Output of a DFT surrogate for materials that may not exist (not simulated directly)

When SiAgWSeO9 (#15) is calculated with ML-r2SCAN, the hole mass is 2.90 m_e.
When MoNb2O6 (#136) is calculated with ML-r2SCAN+U, the hole mass is 1.49 m_e.
We ran ML-r2SCAN+U on Mn2CoBiO6 (#29) and found that its hole mass is 2.52 m_e.
When Ta4O9Br4 (#129) is calculated with ML-r2SCAN+rVV10, the hole mass is 1.63 m_e.
We ran ML-r2SCAN on RbAlP2O7 (P-1) and found that its hole mass is 6.9 m_e.
We ran ML-r2SCAN+U on AlCoCuO4 (#91) and found that its hole mass is 5.0 m_e.
When CaMnSe2O8 (#148) is calculated with ML-r2SCAN+U, the hole mass is 6.1 m_e.
We ran ML-r2SCAN+rVV10 on GaScTeO6 (#102) and found that its hole mass is 1.76 m_e.